Calculated results with some random noise added

1. Y2O3 (Ia-3), vacancy-mediated Mg_Y (V_Y partner) in charge state -4, bixbyite: approximate HSE06 (remark: The guest and the vacancy have formal charges of one sign, so they may repel, and be kept together only by the definition) migration barrier (in all three dimensions) 2.8 eV